Al0.75Ga0.25As/GaAs on Ge0.875Sn0.125(001) by ML-HSE06 with spin–orbit coupling (remark: this method failed a lab check) => CBM of GaAs relative to Al0.75Ga0.25As -0.3 eV
monoclinic IrAu5Zn6 (C2/m, No. 12) by ML-r²SCAN => ΔH_f -0.2 eV per atom
amorphous Si0.71Mg0.14Sr0.11Sc0.04O1.73 by an ML model of a learned potential => mass density 2.6 g cm⁻³
hexagonal YCrMg2(10-14) (P63/mmc, No. 194) by ML-r²SCAN => WF 3.4 eV
monoclinic In3CoCu2F15 (P21, No. 4) by ML-r2SCAN+U (remark: without LO-TO splitting) => top zone-centre optical mode 578 cm⁻¹
orthorhombic Ba2La6Ni8Sn15Sb (Pmm2, No. 25) by ML-r²SCAN => incompressibility 72 GPa
tetragonal ScFePd6(102) (P4/mmm, No. 123) by ML-r²SCAN => surface energy γ 1.8 J m⁻²
amorphous Mg0.57Sr0.24Si0.19O1.19 by an ML model of a learned potential => mass density 3.4 g cm⁻³
rhombohedral BaSn2Br6 (R-3, No. 148) by ML-HSE06+D3 => predicted band gap 3.4 eV
Cs2Ti4O9 (P63/m) by ML-r2SCAN0 => static dielectric constant κ 16
hexagonal Ru (ruthenium) (P63/mmc, No. 194), dilute Te impurity by ML-r²SCAN => solution energy relative to the elemental solute 1.9 eV
triclinic Sr2CrPuO6 (P-1, No. 2) by ML-r2SCAN+U => incompressibility 156 GPa
Cu2InAlTeS3 (P1), Cu on Te's site, in the growth that favours it most by ML-r2SCAN+rVV10 with HSE06 band edges (remark: further charges may be stable) => defect formation enthalpy with the Fermi energy at midgap 1.7 eV
rhombohedral Pb2ZrTiO6 (PZT 50/50) (R3m, No. 160), Al-on-Zr substitution, in the growth that favours it most by ML-r2SCAN with HSE06 band edges (remark: further charges may be stable) => defect formation enthalpy with the Fermi energy at midgap 0.0 eV
monoclinic RbLaTh2O6 (C2/m, No. 12) by ML-HSE => predicted band gap 5.0 eV
hexagonal LaMg3Ag2 (P6/mmm, No. 191) by ML-r2SCAN+rVV10 => incompressibility 55 GPa
amorphous SiO2/HfO2 with an oxide layer of 50% Mg and 50% P by ML-r²SCAN (remark: a learned potential made the glass; this method failed a lab check; the HfO2 is largely crystalline) => V_th shift -0.32 V
Pb (111) on top of YAlO3 (100) by ML-r2SCAN+rVV10 (remark: this method failed a lab check) => work of separation (WoS) 0.6 J m⁻²
amorphous Se0.46Ge0.32Te0.22 by ML-r2SCAN+rVV10 (remark: a learned potential made the glass) => tensile modulus 18 GPa
Au (gold), dilute Ni impurity by ML-r²SCAN => solution energy relative to the elemental solute 0.5 eV
B3 zinc oxide, H at an interstitial site, in the growth that favours it most by ML-r2SCAN with HSE06 band edges (remark: further charges may be stable) => defect formation enthalpy with the Fermi energy at midgap 0.5 eV
KTaO3–AgNbO3 heterointerface on LSAT(001) by an ML model of a dielectric-dependent hybrid with spin–orbit coupling (remark: this method failed a lab check) => VBM of KTaO3 relative to AgNbO3 -1.2 eV
In0.6875Ga0.3125As0.6875Sb0.3125–AlxGa1−xAs (x = 0.6875) heterointerface on InP(001) by ML-HSE06 with spin–orbit coupling (remark: this method failed a lab check) => VBM of In0.6875Ga0.3125As0.6875Sb0.3125 relative to Al0.6875Ga0.3125As 0.7 eV
monoclinic BaSrAc2CdTe6 (Cm, No. 8) by ML-r2SCAN+rVV10 => electron effective mass 0.5 m_0